Formula & Space group & Functional & Elastic constant (C12) [GPa] \\
\hline
CuTiB₃ & Cmcm & ML-r²SCAN & 112 \\
Co₅ScSi₃ & P6₃/m & ML-r²SCAN & 133 \\